Surrogate-model predictions

With surrogate HSE06, we obtain for a vacant Al site beside a vacant Al site in theta-Al2O3 a binding energy of the pair in charge state +2 of 0.38 eV.